Estimates from a network trained on simulations

Compound & Space group & Theory & Formation energy [eV per atom] \\
\hline
Cl$_2$IRb$_3$ & P$\bar{3}$m1, #164 & ML-r2SCAN+rVV10 & -2.1 \\
Mg$_4$TiAl$_{12}$Pd$_3$ intermetallic & R$\bar{3}$m, #166 & ML-r2SCAN meta-GGA & -0.3 \\